1. interface between Ba0.9La0.1O1.05 and 4H-SiC: ML-r²SCAN with hybrid band edges (remark: a learned potential made the glass; this method failed a lab check) electron barrier -0.5 eV
2. S2 Si1 in No. 122, cobalt replacing silicon (CoSi): ML-r²SCAN with HSE06 band edges (remark: further charges may be stable) transition level above valence band (+1/0) 0.6 eV
3. Cr in No. 229, isolated Mg impurity: ML-r²SCAN heat of solution from its element 1.3 eV
4. Hf1 In1 N2 W2 in No. 194, (10-12) slab: ML-GGA-PBEsol work function 4.1 eV
5. Ca1 Cu2 F8 Ga1 in No. 12, (001) slab: ML-r²SCAN surface energy 0.4 J/m2
6. B2 La1 O6 Sb1 in No. 15, (010) slab: ML-r²SCAN+rVV10 surface energy 0.5 J/m2
7. CaHo2Sb4P in P63/mmc, (10-11) surface: ML-r²SCAN+rVV10 surface energy 0.8 J/m2
8. melt-quenched amorphous Ta-Mg-Hf-Zr-O (cation ratio Ta:Mg:Hf:Zr = 68:25:4:3): ML-r²SCAN+rVV10 (remark: a learned potential made the glass) density 7.1 g/cm³
9. Ag1 Cr1 Pt6 in No. 123: ML-r²SCAN predicted band gap 0.0 eV
10. Re (0001) coating on KCl (001): ML-r²SCAN+rVV10 with HSE06 band edges electron barrier 2.8 eV
11. CuSnPS in R3m, Sn vacancy, in the growth that favours it most: ML-r²SCAN with HSE06 band edges (remark: further charges may be stable) formation energy with Fermi level in mid gap 2.3 eV
12. Ba1 N8 Ta3 Ti1 in No. 143: ML-r²SCAN+rVV10 predicted band gap 0.0 eV
13. melt-quenched amorphous indium-phosphorus-tellurium (15 at.% In, 39 at.% P and 46 at.% Te): ML-r²SCAN+rVV10 (remark: a learned potential made the glass) density 4.9 g/cm³
14. Ag4 O5 U1 in No. 87: ML-HSE predicted band gap 2.3 eV
15. TaTi2 in P-3m1, (10-12) surface: ML-r²SCAN work function 4.1 eV
16. F6 Mg1 Si1 in No. 149, fluorine interstitial (F_{i}), in the growth that favours it most: ML-r²SCAN with HSE06 band edges (remark: further charges may be stable) formation energy with Fermi level in mid gap 2.0 eV